| Crystal | Symmetry | Functional | Reflectance (450 nm) [%] |
|---|---|---|---|
| CoAu7Bi6Sb10 | R-3 | ML-DFT (r2SCAN) | 67.1 |
| CuRhSrGe$_2$ | #119 | ML-DFT (r2SCAN) | 38.1 |